These calculated values have been blurred a little, so none is exact

Within approximate HSE06, the Cu_i defect directly beside one Si atom in place of a host Hf atom in monoclinic HfO2 is found to have a ε(+1/0) referenced to the valence band edge of 4.05 eV. A complex of Ca substituting for Al and one Mg atom in place of a host Al atom at nearest-neighbour separation in wurtzite AlN was studied in approximate HSE06, where its ε(-1/-2) above the valence band maximum equals 2.43 eV.